Estimates, from a fitted model

For each compound: ML-estimated formation enthalpy [eV/atom]; ML-estimated volume per atom [Å³]; ML-estimated total thermal conductivity [W/(m K)]; ML-estimated rigidity modulus [GPa]
LuBr3: -2.1 33 1.48 9
Y4Ge23Gd6: -0.65 21 11.3 39
Fe2.95Ti0.05O4: -1.7 10.2 5.9 59
Al3Y5 (No. 140): -0.45 26 2.19 33
Ba2Ta2O7: -3.3 14.5 1.75 64
Ce3Pt: -0.67 29 2.57 16
ZrCu2: -0.17 15.3 21.8 44
Fe2S2.91Se0.09O19.75H15.5: -1.3 9.5 2.12 17
Sr2Y2O2 (No. 12): -2.1 26 11.8 25
Ca2NbN3: -1.3 15.2 4.98 53
Li2TiCl6: -1.9 22 1.19 10
LiBr0.17Cl0.83: -2.1 18.0 1.86 20
ScH3: -0.52 7.7 12.3 59
Na2Y3Zn3SnF21: -3.4 13.1 1.44 27
RbAlI4: -1.2 45 0.462 4.5
Ce2Li2Ni2Sn3: -0.66 20 2.35 36